Estimates, from a fitted model

# ML-estimated highest phonon frequency [cm⁻¹]; ML-estimated bulk modulus [GPa]; ML-estimated thermal conductivity [W m⁻¹ K⁻¹]; ML-estimated Debye temperature [kelvin]; ML-estimated volume per atom [Å^3]
NaHoSe2 | 191 42.0 2.72 246 25
Ti3Sm2Rb2O10 | 835 112 1.65 445 13.5
rhombohedral RhAl3B4O12 [R32, No. 155] | 1343 197 9.1 819 8.6
Cs3YbS2.7Se0.3O12 | 1244 26.8 1.52 230 18.4
YbCu5Sb2Pd | 225 101 15.1 220 16.3
Bi1.75Sb0.25S3 | 309 36.1 0.70 189 25
LaB2 | 637 127 30.1 533 14.0
Sm2Co2.2Ni0.8Ge5 | 292 117 11.7 358 16.8
rhombohedral MnCl3 [R-3, No. 148] | 367 16.1 1.64 213 23
BaCoCl4 | 303 27.3 1.02 202 26
Zn4VMg3Y3Pd9 | 289 116 19.5 284 17.1
Zn0.3Cd0.7Se | 214 56 3.32 204 26
Na2.98Li0.02Sb | 222 21.6 1.69 256 29
BiTmO3 | 617 90 1.50 289 14.8
Tm2BaAs2 | 202 57 8.1 229 28
Cr2SrS4 | 380 75 2.41 335 19.7
PbPdRb2Br6 | 218 18.6 0.416 129 34
Ag3InTe2Se | 199 35.4 0.277 142 27
MgCuO7P2 | 1237 81 3.65 549 10.8
InZn2SbO6 | 709 174 6.5 455 11.5
ReCs2H9 | 1973 12.8 1.44 161 15.6
GdFe3B4Se12 | 775 52 2.00 242 20
AgErO2 | 596 122 5.8 271 15.9
FeIn4Al2Sr2S12 | 460 42.4 0.94 254 23